Zn$_2$RuTeO$_6$ in C2/c / ML-r2SCAN+U shifted to the HSE06 gap / refractive index n (λ = 589 nm): 2.51
C$_{12}$H$_9$BrN$_2$O$_4$S in Cc / ML-r2SCAN+rVV10 shifted to the HSE06 gap / refractive index n (λ = 589 nm): 1.92
AgNa$_3$PbO$_4$ in P$\bar{1}$ / ML-r2SCAN shifted to the HSE06 gap / refractive index n (λ = 589 nm): 2.25
Sr$_2$LaMn$_3$Sb$_6$O$_{24}$ in C2/m / ML-r2SCAN shifted to the HSE06 gap / refractive index n (λ = 589 nm): 2.07
triclinic C7H8AtCuNO in P-1, No. 2 / ML-r2SCAN+rVV10 shifted to the HSE06 gap / refractive index n (λ = 589 nm): 2.05
Ta2Ni3O8 in Pbam / ML-r2SCAN shifted to the HSE06 gap / refractive index n (λ = 589 nm): 2.19
K$_2$CeSnO$_4$ in P2/m / ML-r2SCAN+rVV10 shifted to the HSE06 gap / refractive index n (λ = 589 nm): 2.30
PbTeF6 in P21/c / ML-r2SCAN shifted to the HSE06 gap / refractive index n (λ = 589 nm): 1.74
Cs$_2$SmReN$_4$ in P4$_1$22 / ML-r2SCAN shifted to the HSE06 gap / refractive index n (λ = 589 nm): 2.46
K$_2$RhF$_8$ in C2/m / ML-r2SCAN shifted to the HSE06 gap / refractive index n (λ = 589 nm): 1.69
LiInZrSeS$_2$ in Cmcm / ML-r2SCAN shifted to the HSE06 gap / refractive index n (λ = 589 nm): 3.71
Li$_4$HF$_3$ in Pm$\bar{3}$m / ML-r2SCAN shifted to the HSE06 gap / refractive index n (λ = 589 nm): 1.52
Pb$_7$Bi$_4$Se$_{13}$ in C2/m / ML-r2SCAN shifted to the HSE06 gap / refractive index n (λ = 589 nm): 5.51
CeAc$_2$NpO$_8$ in C2 / ML-r2SCAN shifted to the HSE06 gap / refractive index n (λ = 589 nm): 2.32
ordered CsIn$_{0.75}$Al$_{0.25}$Te$_2$ in Cc / ML-r2SCAN+rVV10 shifted to the HSE06 gap / refractive index n (λ = 589 nm): 2.65
Bi$_2$TeS$_2$ in R3m / ML-r2SCAN+rVV10 shifted to the HSE06 gap / refractive index n (λ = 589 nm): 5.26
ordered K$_{0.25}$Na$_{0.75}$O$_2$ in C2/m / ML-r2SCAN shifted to the HSE06 gap / refractive index n (λ = 589 nm): 1.61
K2UBrSe6 in P1 / ML-r2SCAN+U shifted to the HSE06 gap / refractive index n (λ = 589 nm): 2.63
CaSc2NbPb6O14 in P-1 / ML-r2SCAN shifted to the HSE06 gap / refractive index n (λ = 589 nm): 2.47
RbTlMoCl$_6$ in C2 / ML-r2SCAN+U+rVV10 shifted to the HSE06 gap / refractive index n (λ = 589 nm): 1.94
InTe$_2$ClO$_5$F$_4$ in P$\bar{1}$ / ML-r2SCAN shifted to the HSE06 gap / refractive index n (λ = 589 nm): 1.82
NaAsVSe4 in Pm / ML-r2SCAN shifted to the HSE06 gap / refractive index n (λ = 589 nm): 3.35
monoclinic ErIn6BiS12 in No. 11 / ML-r2SCAN+rVV10 shifted to the HSE06 gap / refractive index n (λ = 589 nm): 3.05
C13H11ClO5 in P-1 / ML-r2SCAN+rVV10 shifted to the HSE06 gap / refractive index n (λ = 589 nm): 1.87
CsRh3S5 in C2/m / ML-r2SCAN shifted to the HSE06 gap / refractive index n (λ = 589 nm): 4.56
Np$_2$In$_2$H$_5$Cl$_5$ in C2/c / ML-r2SCAN+rVV10 shifted to the HSE06 gap / refractive index n (λ = 589 nm): 2.13
KYBeF6 in P21/m / ML-r2SCAN shifted to the HSE06 gap / refractive index n (λ = 589 nm): 1.43
Cs3ICl2 in P-3m1 / ML-r2SCAN+rVV10 shifted to the HSE06 gap / refractive index n (λ = 589 nm): 1.66
C$_3$H$_{12}$GaIn in P2$_1$/m / ML-r2SCAN+rVV10 shifted to the HSE06 gap / refractive index n (λ = 589 nm): 1.70
ordered Cs$_{0.5}$Na$_{0.5}$YF$_4$ in Pmmm / ML-r2SCAN shifted to the HSE06 gap / refractive index n (λ = 589 nm): 1.49
Cu$_6$TaVTe$_8$ in P$\bar{4}$m2 / ML-r2SCAN shifted to the HSE06 gap / refractive index n (λ = 589 nm): 4.28
TlRuF$_6$ in C2/m / ML-r2SCAN+rVV10 shifted to the HSE06 gap / refractive index n (λ = 589 nm): 1.86